{"formula": "Li₃SbO₄", "sg": "P2/c", "case": "tin atom occupying an antimony lattice site, at the allowed chemical potentials that minimize its formation energy", "xc": "ML-r2SCAN with HSE06 band edges", "remark": "further charges may be stable", "energy of defect formation with the Fermi level at the gap centre [eV]": 0.47}
{"formula": "LiSrP", "sg": "Pnma", "case": "(012) surface", "xc": "ML-r²SCAN", "ionisation energy [eV]": 3.24}
{"formula": "ZrN (100) on Na₂HgO₂ (001)", "xc": "ML-r2SCAN+rVV10", "remark": "this method failed a lab check", "W_sep [J m⁻²]": 2.08}
{"formula": "Ti2VPd", "sg": "Ama2", "case": "(010) surface", "xc": "ML-r²SCAN", "E_vac − E_F [eV]": 3.92}
{"formula": "amorphous Si41La31Al28 oxide", "xc": "ML-HSE", "remark": "a learned potential made the glass", "estimated band gap including tail states [eV]": 5.64}
{"formula": "In0.5625Ga0.4375As/In0.5Al0.5As0.625Sb0.375 on InP(001)", "xc": "ML-HSE06 with spin–orbit coupling", "remark": "this method failed a lab check", "conduction band discontinuity ΔE_c (positive if higher in In₀.₅Al₀.₅As₀.₆₂₅Sb₀.₃₇₅) [eV]": 0.71}
{"formula": "HfTe₂Br₁₂", "sg": "Fdd2", "xc": "ML-r2SCAN+rVV10", "hole effective mass [m_e]": 4.3}
{"formula": "Mg2GaSbN4", "sg": "I-42m", "case": "(001) surface", "xc": "ML-r²SCAN", "surface formation energy [J m⁻²]": 2.08}
{"formula": "Ni₂Ge/ZnO (101̄0) metal-semiconductor junction", "xc": "ML-r²SCAN", "interface energy E_int [J m⁻²]": 1.40}
{"formula": "SrCuScSe3", "sg": "P21/m", "case": "Pt on Cu's site", "xc": "ML-HSE", "remark": "further charges may be stable", "donor level (+/0) above E_v [eV]": 0.62}
{"formula": "ThNiH3", "sg": "Cmcm", "xc": "ML-r²SCAN", "bulk modulus [GPa]": 126}
{"formula": "SnHgRb₂Te₄", "sg": "I4̄2m", "xc": "ML-r2SCAN+rVV10", "shear modulus μ [GPa]": 11.5}
{"formula": "Pb₃I₄F₂", "sg": "R3̄m", "xc": "ML-r2SCAN+rVV10", "m_e* [m_e]": 0.45}
{"formula": "Al₃Sc (111)/KCl (001) (rock salt structure)", "xc": "ML-r2SCAN+rVV10", "remark": "this method failed a lab check", "W_sep [J m⁻²]": 0.31}
{"formula": "Sr₀.₅Ca₀.₅TiO₃/SrZr₀.₂₅Ti₀.₇₅O₃ heterojunction, coherently strained to (001)-oriented NdGaO₃", "xc": "an ML model of a dielectric-dependent hybrid with spin–orbit coupling", "remark": "this method failed a lab check", "conduction band discontinuity ΔE_c (positive if higher in SrZr₀.₂₅Ti₀.₇₅O₃) [eV]": -0.12}
{"formula": "Bi–Ta–O glass (31.6 at.% Bi, 6 at.% Ta and 62.4 at.% O)", "xc": "ML-r2SCAN+rVV10", "remark": "a learned potential made the glass", "formation energy per atom (E_form) [eV/atom]": -1.68}
{"formula": "Os₄Pt₂Sc₃", "sg": "Cmcm", "xc": "ML-r2SCAN, quasi-harmonic to first order", "r²SCAN orientation-averaged coefficient of linear thermal expansion at 300 K [×10⁻⁶ K⁻¹]": 7.3}
{"formula": "CrCdMgO₄", "sg": "P4₁22", "xc": "ML-r2SCAN+U", "m_e* [m_e]": 8.9}
{"formula": "Sc(OH)Br₂·5H₂O", "sg": "P1̄", "xc": "ML-r2SCAN+rVV10", "bulk modulus [GPa]": 20.4}
{"formula": "Os(0001) on MgF2(100) (rutile structure)", "xc": "ML-r2SCAN+rVV10 with HSE06 band edges", "φ_Bn [eV]": 3.25}
{"formula": "Ga₂₀BiCa₁₁O₄₈", "sg": "F222", "case": "(011) surface plane", "xc": "ML-r²SCAN", "surface formation energy [J m⁻²]": 1.22}
{"formula": "Ba2LaAlTe4", "sg": "P2/m", "xc": "ML-r2SCAN+rVV10", "m_e* [m_e]": 0.46}
{"formula": "RbVO(PO4)", "sg": "P212121", "xc": "ML-r2SCAN+U", "remark": "without LO-TO splitting", "top zone-centre optical mode [cm⁻¹]": 1183}
{"formula": "La–Si–Mg–O glass (19 at.% La, 16 at.% Si, 2.2 at.% Mg and 62.8 at.% O)", "xc": "ML-r²SCAN", "remark": "a learned potential made the glass", "static dielectric constant": 15.0}